Estimates for ideal, clean interfaces

face-centered cubic Au (110)/tetragonal CsN₃ (101)
functional: surrogate r²SCAN+rVV10
remark: this method failed a lab check: work of separation
work of separation W_sep: 0.6 J/m2

cubic ScAl₃ (111)/cubic Li₂S (110)
functional: surrogate r²SCAN+rVV10
remark: this method failed a lab check: work of separation
work of separation W_sep: 0.7 J/m2

α-Ga (001)/hexagonal Hf₅Ge₃ (0001)
functional: surrogate r²SCAN+rVV10
work of separation W_sep: 3.3 J/m2

Fm-3m Ca(110) on Pm-3n V3Ge(110)
functional: surrogate r²SCAN+rVV10
work of separation W_sep: 2.2 J/m2

trigonal IrGe₄ (0001)/face-centered cubic Au (100)
functional: surrogate r²SCAN+rVV10
work of separation W_sep: 2.3 J/m2

orthorhombic Ti₃B₄ (001)/cubic Cu₃NbSe₄ (110)
functional: surrogate r²SCAN+rVV10
remark: this method failed a lab check: work of separation
work of separation W_sep: 1.8 J/m2

Mo (110) in contact with CaCO₃ (101̄4)
functional: surrogate r²SCAN+rVV10
remark: this method failed a lab check: a work of adhesion's change between two substrates
work of separation W_sep: 1 J/m2

body-centered cubic V (100)/orthorhombic SrN₆ (001)
functional: surrogate r²SCAN+rVV10
remark: this method failed a lab check: work of separation
work of separation W_sep: 4 J/m2

orthorhombic ScGe₂ (010)/rhombohedral Zr₃O (101̄1)
functional: surrogate r²SCAN+rVV10
work of separation W_sep: 3.5 J/m2

Fm-3m ScS(100) on Pnma NiSi(001)
functional: surrogate r²SCAN+rVV10
work of separation W_sep: 1.8 J/m2

body-centered cubic V (110)/α-Li₃N (112̄0)
functional: surrogate r²SCAN+rVV10
remark: this method failed a lab check: work of separation
work of separation W_sep: 2.9 J/m2

hexagonal BeO (101̄0)/orthorhombic SrCaGe (001)
functional: surrogate r²SCAN+rVV10
work of separation W_sep: 0.9 J/m2